Estimates, from a fitted model

# ML-estimated band-gap energy [electron volts]; ML-estimated Debye temperature θ_D [K]; ML-estimated compression modulus [gigapascals]; ML-estimated highest phonon frequency [cm⁻¹]
Cd9Hg4Se13, 0.93 167 52 200
Be0.8Mg2.2As2, 1.54 365 54 460
Ti0.04Te0.96, 0.30 155 23.4 190
BaNa3HfNb3O12, 3.59 451 113 870
SrVO2N, 1.78 416 85 970
Ba2InS5Y, 2.98 259 51 370
HfNa2O6Te, 3.63 527 140 840
Cd3Na2S8Si2, 3.21 246 35.2 550
RuS1.7O0.3, 1.35 517 193 520
InSmSr2Te5 (Cmc21, No. 36), 1.41 180 33.6 190
Cu0.25Ni0.75O, 2.22 499 168 540
As4Ge3, 0.82 276 46.7 290
Zr2O2.98S0.02, 0.93 536 182 630
C6Cs2IrNaO6 (Fm-3m, No. 225), 3.91 242 33.7 2000
Br14CdCl6Ge4Rb10, 3.10 145 14.1 250
BiGdO9W2, 3.49 311 100 920
Ba4AgAl0.5Ga4.5Se12, 2.21 204 39.2 360
Sn0.83Al0.17O2, 4.13 567 217 820
FeRbS7Sc2, 1.45 265 34.2 450
K2N4O14Sr3, 4.23 295 33.5 1400
Cs2Sn1.8Hg0.2IBr5, 1.73 127 15.1 140
F4STl6, 2.33 117 22.7 310
CsHg4In5Se12, 1.52 149 26.3 240
K2Nd2Ti2.7Pb0.3O10, 3.33 461 121 830
Nd0.95Ce0.05CuSe2, 1.58 244 68 210
CuH6N6Na2O4Si4, 3.25 502 54 2600
CrSe3, 0.51 228 39.7 300
As0.2P0.8, 0.28 290 29.9 470
BeCu2Se4Sn, 1.24 272 66 510
Ag4FeGe2HgS8 (C2, No. 5), 1.62 212 57 400
Mg0.5Zn0.5S, 4.22 349 68 360
AlFKO4V, 3.22 490 65 970